Estimated by a model fitted to DFT

* P42/mnm SnO2(110) on Fm-3m Tl2PtCl6(110): estimated r²SCAN+rVV10 ideal work of separation (W_sep) 0.47 J m⁻²
* Pnma Sb2Se3(101) on Pnma LaAsTe(001): estimated r²SCAN+rVV10 ideal work of separation (W_sep) 0.51 J m⁻²
* P63/mmc Ti2InN(0001) on P63/mcm Zr5Si3(0001): estimated r²SCAN+rVV10 ideal work of separation (W_sep) 4.26 J m⁻²
* cubic ZrIr3 (100)/monoclinic Y2Si2O7 (110) junction: estimated r²SCAN+rVV10 (remark: this method failed a lab check: work of separation) ideal work of separation (W_sep) 1.59 J m⁻²
* cubic ZrMo2 (110)/hexagonal NbAu2 (10-10) junction: estimated r²SCAN+rVV10 ideal work of separation (W_sep) 4.81 J m⁻²
* Pm-3m TaIr3(100) on F-43m ZnSe(100): estimated r²SCAN+rVV10 (remark: this method failed a lab check: work of separation) ideal work of separation (W_sep) 2.76 J m⁻²
* hexagonal Mo2GaC (10-12)/orthorhombic YSi (111) junction: estimated r²SCAN+rVV10 ideal work of separation (W_sep) 2.47 J m⁻²
* α-Pt2Si (112)/tetragonal Mo2B (001) junction: estimated r²SCAN+rVV10 ideal work of separation (W_sep) 4.27 J m⁻²
* F-43m AlP(110) on Fm-3m KBr(110): estimated r²SCAN+rVV10 ideal work of separation (W_sep) 0.37 J m⁻²
* tetragonal WB (001)/cubic YMg (110) junction: estimated r²SCAN+rVV10 ideal work of separation (W_sep) 3.34 J m⁻²
* Fm-3m Al(100) on Ia-3 Pr2O3(100): estimated r²SCAN+rVV10 (remark: this method failed a lab check: work of separation) ideal work of separation (W_sep) 1.18 J m⁻²
* tetragonal PaAs2 (001)/cubic ZnSe2 (100) junction: estimated r²SCAN+rVV10 (remark: this method failed a lab check: work of separation) ideal work of separation (W_sep) 0.78 J m⁻²
* cubic ZrO2 (110)/M'-GdTaO4 (001) junction: estimated r²SCAN+rVV10 ideal work of separation (W_sep) 1.59 J m⁻²
* Pm-3m YPd3(100) on I4/mmm In(001): estimated r²SCAN+rVV10 ideal work of separation (W_sep) 3.05 J m⁻²
* Pm-3m TbMg(100) on P4/nmm SnO(001): estimated r²SCAN+rVV10 (remark: this method failed a lab check: work of separation) ideal work of separation (W_sep) 1.8 J m⁻²
* cubic PtAl (110)/orthorhombic BeSiN2 (010) junction: estimated r²SCAN+rVV10 (remark: this method failed a lab check: work of separation) ideal work of separation (W_sep) 2.19 J m⁻²
* I4/mmm Na4OI2(001) on I41/a CaWO4(001): estimated r²SCAN+rVV10 ideal work of separation (W_sep) 0.27 J m⁻²
* cubic PbS (110)/orthorhombic GeS (001) junction: estimated r²SCAN+rVV10 ideal work of separation (W_sep) 0.39 J m⁻²
* CuZn(110) on TiSi(001) (FeB structure): estimated r²SCAN+rVV10 (remark: this method has passed no lab check, and failed one on pairs that react) separation work 2.74 J m⁻²
* orthorhombic Fe3Al2Si4 (021)/tetragonal MnIr (112) junction: estimated r²SCAN+rVV10 ideal work of separation (W_sep) 4.07 J m⁻²
* film of In (101) on layered boron nitride-type BN (0001): estimated r²SCAN+rVV10 (remark: this method failed its lab check) separation work 0.27 J m⁻²
* cubic SrHg (100)/trigonal BaSb2O6 (10-12) junction: estimated r²SCAN+rVV10 (remark: this method failed a lab check: work of separation) ideal work of separation (W_sep) 2.66 J m⁻²
* film of Pb (001) on Mo2B (101): estimated r²SCAN+rVV10 (remark: this method has passed no lab check, and failed one on pairs that react) separation work 2.19 J m⁻²
* Fm-3m Pd(100) on Fd-3m Lu2Ti2O7(100): estimated r²SCAN+rVV10 (remark: this method failed a lab check: work of separation) ideal work of separation (W_sep) 1.08 J m⁻²